Machine-learning estimates, not calculations

ML-estimated r2SCAN+rVV10 gives C2/m NbTe2(20-1) on Im-3m Li(110) an interfacial work of separation of 1.56 J m-2.